Estimated by a model fitted to DFT

With ML-estimated r²SCAN+rVV10, we obtain for W₂C(010) (Pbcn) grown on Ti₃Ge(110) (I4̄) an ideal work of separation of 5.7 J m⁻².

With ML-estimated r²SCAN+rVV10, we obtain for YSe(100) (Fm3̄m) grown on TiSi₂(021) (Cmcm) an ideal work of separation of 1.71 J m⁻².

Calculations on P6222 NbGe2(0001) on R-3c Al2O3(0001) with ML-estimated r²SCAN+rVV10 (remark: this method failed a lab check: work of separation) yield an ideal work of separation of 1.44 J m⁻².

With ML-estimated r²SCAN+rVV10, we obtain for Cu₂ZnSnSe₄(100) (I4̄) grown on RbF(100) (Fm3̄m) an ideal work of separation of 0.19 J m⁻².